Machine-learning estimates.

formula & space group & system & functional & remark & transition level above valence band (+1/0) [eV] \\
\hline
Sr2TaAs3 & C2/c & As vacancy & ML-HSE06 & further charges may be stable & 1.0 \\
CsNa2Ho(PO4)2 & P-3m1 & O vacancy & ML-DD-RSH-CAM & further charges may be stable; 4f levels left out & 4.4 \\
Mo4ThRb4O16 & C2/c & H interstitial defect (H_i) & ML-r2SCAN with HSE06 band edges & further charges may be stable & 3.7 \\
stannite-type silver zinc tin sulfide & - & Al at the Zn position (AlZn) & ML-HSE06 & further charges may be stable & 1.3 \\
Al2SnB2O6F2 & I41/amd & Co at the Sn position (CoSn) & ML-r2SCAN with HSE06 band edges & further charges may be stable & 0.8 \\
Mg3CdTe4 & P-43m & Th on Cd's site & ML-r2SCAN+rVV10 with HSE06 band edges & further charges may be stable & 2.5 \\
Na3BN2 & P21/c & B-on-N antisite defect (BN) & ML-HSE06 & further charges may be stable & 0.5 \\
Ca3SeS2 & P-3m1 & Ca self-interstitial (Ca_i) & ML-DD-RSH-CAM & further charges may be stable & 3.6 \\
Al2O3 & R-3c & Ti on Al's site & ML-PBE0 & further charges may be stable & 4.4 \\
La5Si2O17Se3F & P-1 & O-on-F antisite defect (OF) & ML-HSE06 & further charges may be stable & 0.5 \\
magnesium telluromolybdate (MgMoTeO6) & P21212 & H interstitial defect (H_i) & ML-HSE06 & further charges may be stable & 3.0 \\
SnAg2TeS2 & Imm2 & Cl at the S position (ClS) & ML-DD-RSH-CAM & further charges may be stable & 1.0 \\
CaGeO3 & P-1 & Ga on Ge's site & ML-HSE06 & further charges may be stable & 1.0 \\
BaGe2P2 & P42mc & Sb at the Ge position (SbGe) & ML-HSE06 & further charges may be stable & 1.1 \\
InMg2AgSe4 & Cm, #8 & terbium incorporated on the silver sublattice & ML-HSE06 & further charges may be stable; 4f levels left out & 1.1 \\
CdCu2GeTe3S & Cm & In at the Cd position (InCd) & ML-r2SCAN+rVV10 with HSE06 band edges & further charges may be stable & 0.7 \\
Au2CaO4 & I41/a & La at the Ca position (LaCa) & ML-HSE06 & further charges may be stable & 2.9 \\
In3TbF6 & R3 & F self-interstitial (F_i) & ML-DD-RSH-CAM & further charges may be stable; 4f levels left out & 1.3 \\
MgSr2SbAs & Cmc21 & Ni at the Mg position (NiMg) & ML-r2SCAN with HSE06 band edges & further charges may be stable & 0.1 \\
Ca11Sc14O32 & C2 & interstitial O & ML-HSE06 & further charges may be stable & 0.7 \\
CaGa2O4 & P21/m & Ca vacancy & ML-DD-RSH-CAM & further charges may be stable & 1.6 \\
InGeTe3 & P-31m & I at the Te position (ITe) & ML-DD-RSH-CAM & further charges may be stable & 1.0 \\
inverse perovskite Ba3SiO & - & O vacancy (VO) & ML-HSE06 & further charges may be stable & 0.4 \\
MgGeN2 & I-42d & Cr on Mg's site & ML-r2SCAN with HSE06 band edges & further charges may be stable & 2.6 \\
BaSb2B2O7 & R32 & Sm on Sb's site & ML-r2SCAN with HSE06 band edges & further charges may be stable; 4f levels left out & 0.6 \\
Ga8SiO14 & Pmc21 & O vacancy (VO) & ML-r2SCAN with HSE06 band edges & further charges may be stable & 2.6 \\
BaIn2O4 & Fddd & O on In's site & ML-r2SCAN+rVV10 with HSE06 band edges & further charges may be stable & 1.2 \\
SnSr2S4 & Ama2 & Te at the Sn position (TeSn) & ML-HSE06 & further charges may be stable & 1.7 \\
cuprous aluminate (CuAlO2) & R-3m & Co at the Cu position (CoCu) & ML-HSE06 & further charges may be stable & 0.9 \\
ordered Mg0.2Cd0.8S & R3m & In at the Cd position (InCd) & ML-HSE06 & further charges may be stable & 2.4 \\
W2O11P2 & Pnma & Ta at the W position (TaW) & ML-r2SCAN with HSE06 band edges & further charges may be stable & 1.3 \\
TaLi3Cs4As4 & I-42m & As-on-Cs antisite defect (AsCs) & ML-DD-RSH-CAM & further charges may be stable & 0.7 \\